Neural-network predictions for possibly hypothetical materials.

| Formula | Symmetry | System | Method | Result |
|---|---|---|---|---|
| Ni2 O6 Te1 Zn1 | R3, no. 146 | - | ML-DFT-r2SCAN | εs 11.7 |
| Mn1 O8 P2 Sr1 | C2/m, no. 12 | - | ML-r2SCAN+U | rigidity modulus 57 GPa |
| Cu1 La1 Sr1 Te3 | Cmcm, no. 63 | - | ML-r2SCAN+rVV10 | rigidity modulus 14.7 GPa |
| Al1 O4 Sc1 Zn1 | Imma, no. 74 | (110) slab, from the bulk band edges | ML-DFT-HSE06 | ionization potential (IP) 6.88 eV |